Approximate values from a learned model for materials that may not exist (not simulated directly).

Compound; Space group; Case; Method; Remark; (+/0) level relative to the valence band maximum [eV]
ordered La₂TiTe₁.₂₅S₃.₇₅; P3̄; niobium atom occupying a titanium lattice site; ML-DFT-HSE06; further charges may be stable; 0.87
NiMoO₄; P2/c; oxygen monovacancy; ML-DFT-HSE06; further charges may be stable; 2.97
SrMg₂S₃; P3̄m1; fluorine atom occupying a sulfur lattice site; ML-r²SCAN with HSE06 band edges; further charges may be stable; 3.49
MoWS₃O₃; P1̄; arsenic atom occupying an oxygen lattice site; ML-DD-RSH-CAM; further charges may be stable; 0.80
LaBi₃Se₆; P2₁/m; tungsten atom occupying a bismuth lattice site; ML-DFT-HSE06; further charges may be stable; 0.96
HfS₂; R3̄m; lithium interstitial; ML-r²SCAN+rVV10 with HSE06 band edges; further charges may be stable; 1.78
ordered CaZr₀.₂Ti₀.₈O₃; Cmm2; oxygen monovacancy; ML-DD-RSH-CAM; further charges may be stable; 4.86
Na2Ta4O11; R-3c; interstitial O; ML-r²SCAN with HSE06 band edges; further charges may be stable; 1.49
K₂NaAlH₆; P3m1; aluminum self-interstitial; ML-r²SCAN with HSE06 band edges; further charges may be stable; 3.01
Ag2VO2(AsO4); P-1; Sr on Ag's site; ML-r²SCAN with HSE06 band edges; further charges may be stable; 2.24
Cd4TeS3; Pmn21; S on Cd's site; ML-r²SCAN+rVV10 with HSE06 band edges; further charges may be stable; 0.45
Ba₂MgGa₂P₄; C2/m; silicon atom occupying a gallium lattice site; ML-r²SCAN with HSE06 band edges; further charges may be stable; 0.89